Properties predicted by machine learning

[ML-r2SCAN+rVV10] NaTa₃N₆ (R3̄, no. 148), (0001) face: ionization energy = 4.05 eV
[ML-r²SCAN] AlZn3P3 (P3221), (01-11) surface: ionization energy = 5.00 eV
[ML-r2SCAN+rVV10] Sr₅La₂O₈ (I4/mmm, no. 139), (101) face: ionization energy = 3.99 eV
[ML-r²SCAN] K₂Li₄UO₆ (P3̄m1, no. 164), (101̄0) face: ionization energy = 3.65 eV
[ML-r²SCAN] CuZr₂O₅ (P2₁/c, no. 14), (101̄) face: ionization energy = 5.95 eV
[ML-r²SCAN] Hf2TiN4 (Pbam), (100) surface: ionization energy = 5.34 eV
[ML-r²SCAN] Li₂Lu₂HfO₆ (Ia3̄, no. 206), (111) face: ionization energy = 5.47 eV
[ML-r²SCAN] Na₅Li₉C₄Br₁₀ (P2₁, no. 4), (001) face: ionization energy = 5.54 eV
[ML-r2SCAN+rVV10] HgZnTe2 (P-4m2), (113) surface: ionization energy = 5.26 eV
[ML-r2SCAN+rVV10] Rb2Sr5Li3As5 (P-1), (110) surface: ionization energy = 2.63 eV
[ML-r²SCAN] EuHfSi2O7 (C2), (10-1) surface: ionization energy = 2.77 eV
[ML-r²SCAN] Tm₄Bi₂O₉ (P3̄m1, no. 164), (0001) face (remark: 4f levels left out): ionization energy = 4.54 eV